Immm CsO(011) on R-3m BaTiF6(01-12) / ML-r2SCAN+rVV10 (remark: this method failed a lab check) / work of separation: 0.34 J/m²
Re(0001) deposited on Pt-terminated delafossite-structured PtCoO₂(0001) / ML-r2SCAN+rVV10 (remark: this method failed a lab check) / work of separation: 6.25 J/m²
Ir(111) deposited on fluorite-structured PbF₂(111) / ML-r2SCAN+rVV10 with HSE06 band edges / electron barrier: 2.92 eV
Sn₂Pb₃O₈ (No. 166) / ML-r²SCAN / hole mass: 2.50 m_e
PdGe₄ (No. 68) / ML-GGA-PBEsol / phonon-limited resistivity at 300 K: 32.3 μΩ cm
crystalline NbTa on amorphous Al2O3 / ML-r²SCAN (remark: a learned potential made the glass; this method failed a lab check) / effective work function: 3.95 eV
SnGaMg₁₄ (No. 123) / ML-r²SCAN / predicted band gap: 0.00 eV
TlSr2SbO6 (P21/c), Nb on Tl's site, in the growth that favours it most / ML-r2SCAN with HSE06 band edges (remark: further charges may be stable) / formation energy with Fermi level in mid gap: -0.77 eV
Ga₁₄Cu₈K (No. 139) / ML-r2SCAN+rVV10 / predicted band gap: 0.00 eV
Mg₅Al₅B₄PdRh (No. 123) / ML-r²SCAN / bulk modulus: 108 GPa
amorphous Si85Y15 oxynitride with 12% N / ML-r²SCAN (remark: a learned potential made the glass) / formation energy: -2.76 eV/atom
Sc₄S₃ (No. 65), (110) face / ML-r²SCAN / surface energy: 1.19 J/m2
ZnWO₄(010) on Ni₃C(101̄4) / ML-r2SCAN+rVV10 (remark: this method failed a lab check) / work of separation: 1.72 J/m²
amorphous Sb16As12Ge7Se65 / ML-r2SCAN with HSE06's shift (remark: a learned potential made the glass; this method failed a lab check) / predicted Tauc gap: 1.54 eV
Sn(NH₃)₂C₂O₄ (No. 15) / ML-r2SCAN+U+rVV10 / mean electron mass: 1.60 m_e
Y6Zr4As6O33 (Cm) / ML-DD-r2SCANH with spin-orbit coupling / predicted band gap: 6.96 eV
Cu₃La₂Ge (No. 69), (010) face / ML-r²SCAN / surface energy: 1.14 J/m2
Si0.0625Ge0.9375/Si0.1875Ge0.8125 on Si(001) / ML-HSE06 with spin–orbit coupling (remark: this method failed a lab check) / electron barrier from the first layer into the second: -0.06 eV
a-Ti–Y–Si–N (68 at.% Ti, 6 at.% Y, 13 at.% Si and 13 at.% N) / ML-r²SCAN (remark: a learned potential made the glass) / density: 4.54 g/cm³
FePd6Sb (P4/mmm) / ML-r²SCAN / plasma frequency: 2.69 eV
Ti₄O₃N (No. 221) / ML-r²SCAN (remark: without LO-TO splitting) / top optical phonon: 544 cm-1
GeSi₂N₄ (No. 166) / ML-r²SCAN (remark: without LO-TO splitting) / top optical phonon: 1046 cm-1
Nb₂Dy₃Si₃S₃O₅ (No. 2) / ML-vdW-DF3-opt2 (remark: 4f levels left out) / predicted band gap: 0.00 eV
amorphous SiO2/HfO2 with an oxide layer of 50% Dy and 50% Lu, at 3.6×10¹⁴ cations/cm² / ML-r²SCAN (remark: a learned potential made the glass; this method failed a lab check; the HfO2 is largely crystalline) / threshold shift: -0.309 V